Machine-learning estimates, not calculations

ML-predicted hybrid DFT (HSE06) predicts that a Ba–In defect pair (Ba_Al–In_Al) in θ-Al₂O₃ [C2/m, No. 12] has a binding energy Eb for neutral defects (positive = bound) of 0.11 eV.

ML-predicted hybrid DFT (HSE06) gives Sr on Si's site next to Zr on Si's site in α-quartz SiO2 [P3221] a binding energy Eb for Sr_Si′′ + Zr_Si× -> (Sr_Si-Zr_Si)′′ (positive = bound) of 0.1 eV.